A fitted model's guesses (not simulated directly)

Task: estimate the ML-HSE06+SOC result for the Cd<sub>0.9375</sub>Hg<sub>0.0625</sub>S/In<sub>0.3125</sub>Ga<sub>0.6875</sub>As<sub>0.9375</sub>Sb<sub>0.0625</sub> heterojunction, strained to InP (110) (remark: this method failed a lab check).
Answer: CBO (In<sub>0.3125</sub>Ga<sub>0.6875</sub>As<sub>0.9375</sub>Sb<sub>0.0625</sub> relative to Hg<sub>0.0625</sub>Cd<sub>0.9375</sub>S) 0.0 eV

Q: What does ML-HSE06+SOC give for the Cd<sub>0.375</sub>Zn<sub>0.625</sub>Se/Mg<sub>0.8125</sub>Zn<sub>0.1875</sub>Se heterojunction, strained to Zn<sub>0.625</sub>Cd<sub>0.375</sub>Se (001) (remark: this method failed a lab check)?
A: The CBO (Zn<sub>0.1875</sub>Mg<sub>0.8125</sub>Se relative to Zn<sub>0.625</sub>Cd<sub>0.375</sub>Se) is 0.7 eV.

Task: estimate the ML-HSE06+SOC result for the Ga<sub>0.5</sub>Al<sub>0.5</sub>As/Zn<sub>0.6875</sub>Mg<sub>0.3125</sub>S<sub>0.3125</sub>Se<sub>0.6875</sub> heterojunction, strained to GaAs (001) (remark: this method failed a lab check).
Answer: CBO (Zn<sub>0.6875</sub>Mg<sub>0.3125</sub>S<sub>0.3125</sub>Se<sub>0.6875</sub> relative to Al<sub>0.5</sub>Ga<sub>0.5</sub>As) -0.3 eV

Task: estimate the ML-HSE06+SOC result for the InP/Al<sub>0.625</sub>Ga<sub>0.375</sub>As<sub>0.375</sub>Sb<sub>0.625</sub> heterojunction, strained to InAs<sub>0.375</sub>P<sub>0.625</sub> (001) (remark: this method failed a lab check).
Answer: CBO (Al<sub>0.625</sub>Ga<sub>0.375</sub>As<sub>0.375</sub>Sb<sub>0.625</sub> relative to InP) 0.8 eV

Task: estimate the ML-HSE06+SOC result for the Cd<sub>0.8125</sub>Zn<sub>0.1875</sub>Se/GaSb<sub>0.6875</sub>As<sub>0.3125</sub> heterojunction, strained to InP (110) (remark: this method failed a lab check).
Answer: CBO (GaAs<sub>0.3125</sub>Sb<sub>0.6875</sub> relative to Zn<sub>0.1875</sub>Cd<sub>0.8125</sub>Se) 0.6 eV

Q: What does ML-HSE06+SOC give for In0.125Al0.625Ga0.25N/Al0.3125Ga0.6875N on Al0.4375Ga0.5625N(0001) (remark: this method failed a lab check)?
A: The CBO (Al<sub>0.3125</sub>Ga<sub>0.6875</sub>N relative to In<sub>0.125</sub>Al<sub>0.625</sub>Ga<sub>0.25</sub>N) is 0.1 eV.

Q: What does ML-HSE06+SOC give for the Al<sub>0.75</sub>In<sub>0.25</sub>N/Al<sub>0.9375</sub>In<sub>0.0625</sub>N heterojunction, strained to AlN (0001) (remark: this method failed a lab check)?
A: The CBO (In<sub>0.0625</sub>Al<sub>0.9375</sub>N relative to In<sub>0.25</sub>Al<sub>0.75</sub>N) is 1.0 eV.

Task: estimate the ML-HSE06+SOC result for the Cd<sub>0.5</sub>Zn<sub>0.5</sub>S/Al<sub>0.5</sub>In<sub>0.5</sub>P heterojunction, strained to GaAs (001) (remark: this method failed a lab check).
Answer: CBO (In<sub>0.5</sub>Al<sub>0.5</sub>P relative to Zn<sub>0.5</sub>Cd<sub>0.5</sub>S) 0.4 eV

Task: estimate the ML-HSE06+SOC result for the Cd<sub>0.5</sub>Zn<sub>0.5</sub>Te/GaSb heterojunction, strained to GaAs<sub>0.125</sub>Sb<sub>0.875</sub> (001) (remark: this method failed a lab check).
Answer: CBO (GaSb relative to Zn<sub>0.5</sub>Cd<sub>0.5</sub>Te) -0.3 eV

Q: What does ML-HSE06+SOC give for the ZnTe/Cd<sub>0.5</sub>Hg<sub>0.5</sub>Se heterojunction, strained to ZnTe (001) (remark: this method failed a lab check)?
A: The CBO (Hg<sub>0.5</sub>Cd<sub>0.5</sub>Se relative to ZnTe) is -1.6 eV.

Task: estimate the ML-HSE06+SOC result for the AlP<sub>0.25</sub>As<sub>0.75</sub>/In<sub>0.1875</sub>Al<sub>0.8125</sub>As<sub>0.75</sub>Sb<sub>0.25</sub> heterojunction, strained to In<sub>0.75</sub>Al<sub>0.25</sub>As (001) (remark: this method failed a lab check).
Answer: CBO (In<sub>0.1875</sub>Al<sub>0.8125</sub>As<sub>0.75</sub>Sb<sub>0.25</sub> relative to AlAs<sub>0.75</sub>P<sub>0.25</sub>) 0.4 eV

Task: estimate the ML-HSE06+SOC result for the InSb<sub>0.125</sub>As<sub>0.875</sub>/InP<sub>0.1875</sub>As<sub>0.8125</sub> heterojunction, strained to GaSb (001) (remark: this method failed a lab check).
Answer: CBO (InAs<sub>0.8125</sub>P<sub>0.1875</sub> relative to InAs<sub>0.875</sub>Sb<sub>0.125</sub>) 0.1 eV

Task: estimate the ML-HSE06+SOC result for the Ga<sub>0.25</sub>In<sub>0.75</sub>As/In<sub>0.1875</sub>Al<sub>0.8125</sub>As<sub>0.875</sub>Sb<sub>0.125</sub> heterojunction, strained to GaAs (110) (remark: this method failed a lab check).
Answer: CBO (In<sub>0.1875</sub>Al<sub>0.8125</sub>As<sub>0.875</sub>Sb<sub>0.125</sub> relative to In<sub>0.75</sub>Ga<sub>0.25</sub>As) 0.5 eV

Task: estimate the ML-HSE06+SOC result for the Ga<sub>0.9375</sub>In<sub>0.0625</sub>As/GaAs heterojunction, strained to GaAs (001) (remark: this method failed a lab check).
Answer: CBO (GaAs relative to In<sub>0.0625</sub>Ga<sub>0.9375</sub>As) 0.1 eV

Task: estimate the ML-HSE06+SOC result for the Ga<sub>0.4375</sub>In<sub>0.5625</sub>As/In<sub>0.625</sub>Ga<sub>0.375</sub>As<sub>0.4375</sub>P<sub>0.5625</sub> heterojunction, strained to InSb (001) (remark: this method failed a lab check).
Answer: CBO (In<sub>0.625</sub>Ga<sub>0.375</sub>As<sub>0.4375</sub>P<sub>0.5625</sub> relative to In<sub>0.5625</sub>Ga<sub>0.4375</sub>As) 0.2 eV

Q: What does ML-HSE06+SOC give for GaAs0.375P0.625/GaAs0.4375P0.5625 on GaP(001) (remark: this method failed a lab check)?
A: The CBO (GaAs<sub>0.4375</sub>P<sub>0.5625</sub> relative to GaAs<sub>0.375</sub>P<sub>0.625</sub>) is 0.0 eV.

Task: estimate the ML-HSE06+SOC result for In0.125Ga0.875As0.0625Sb0.9375/InAs on In0.1875Ga0.8125Sb(001) (remark: this method failed a lab check).
Answer: CBO (InAs relative to In<sub>0.125</sub>Ga<sub>0.875</sub>As<sub>0.0625</sub>Sb<sub>0.9375</sub>) -0.7 eV

Q: What does ML-HSE06+SOC give for the In<sub>0.0625</sub>Al<sub>0.625</sub>Ga<sub>0.3125</sub>As/Sn<sub>0.03125</sub>Si<sub>0.96875</sub> heterojunction, strained to Si<sub>0.375</sub>Ge<sub>0.625</sub> (001) (remark: this method failed a lab check)?
A: The CBO (Si<sub>0.96875</sub>Sn<sub>0.03125</sub> relative to In<sub>0.0625</sub>Al<sub>0.625</sub>Ga<sub>0.3125</sub>As) is -0.7 eV.

Task: estimate the ML-HSE06+SOC result for the In<sub>0.1875</sub>Al<sub>0.8125</sub>As<sub>0.125</sub>P<sub>0.875</sub>/Al<sub>0.25</sub>Ga<sub>0.75</sub>As<sub>0.8125</sub>Sb<sub>0.1875</sub> heterojunction, strained to GaAs (001) (remark: this method failed a lab check).
Answer: CBO (Al<sub>0.25</sub>Ga<sub>0.75</sub>As<sub>0.8125</sub>Sb<sub>0.1875</sub> relative to In<sub>0.1875</sub>Al<sub>0.8125</sub>As<sub>0.125</sub>P<sub>0.875</sub>) 0.3 eV

Task: estimate the ML-HSE06+SOC result for Hg0.6875Cd0.3125Te/MgTe on Zn0.125Cd0.875Te(001) (remark: this method failed a lab check).
Answer: CBO (MgTe relative to Hg<sub>0.6875</sub>Cd<sub>0.3125</sub>Te) 1.7 eV

Task: estimate the ML-HSE06+SOC result for the Zn<sub>0.25</sub>Mg<sub>0.75</sub>S<sub>0.4375</sub>Te<sub>0.5625</sub>/In<sub>0.5625</sub>Al<sub>0.4375</sub>As<sub>0.375</sub>Sb<sub>0.625</sub> heterojunction, strained to ZnTe (001) (remark: this method failed a lab check).
Answer: CBO (In<sub>0.5625</sub>Al<sub>0.4375</sub>As<sub>0.375</sub>Sb<sub>0.625</sub> relative to Zn<sub>0.25</sub>Mg<sub>0.75</sub>S<sub>0.4375</sub>Te<sub>0.5625</sub>) -0.5 eV

Q: What does ML-HSE06+SOC give for the Al<sub>0.8125</sub>In<sub>0.1875</sub>As/Ga<sub>0.3125</sub>Al<sub>0.6875</sub>As heterojunction, strained to GaAs (001) (remark: this method failed a lab check)?
A: The CBO (Al<sub>0.6875</sub>Ga<sub>0.3125</sub>As relative to In<sub>0.1875</sub>Al<sub>0.8125</sub>As) is 0.1 eV.

Q: What does ML-HSE06+SOC give for the Zn<sub>0.9375</sub>Mg<sub>0.0625</sub>O/Ga<sub>0.75</sub>Al<sub>0.25</sub>N heterojunction, strained to GaN (10−10) (remark: this method failed a lab check)?
A: The CBO (Al<sub>0.25</sub>Ga<sub>0.75</sub>N relative to Mg<sub>0.0625</sub>Zn<sub>0.9375</sub>O) is 0.5 eV.

Task: estimate the ML-HSE06+SOC result for the Al<sub>0.9375</sub>Ga<sub>0.0625</sub>As<sub>0.4375</sub>Sb<sub>0.5625</sub>/GaSb<sub>0.6875</sub>As<sub>0.3125</sub> heterojunction, strained to InAs<sub>0.125</sub>P<sub>0.875</sub> (001) (remark: this method failed a lab check).
Answer: CBO (GaAs<sub>0.3125</sub>Sb<sub>0.6875</sub> relative to Al<sub>0.9375</sub>Ga<sub>0.0625</sub>As<sub>0.4375</sub>Sb<sub>0.5625</sub>) -0.3 eV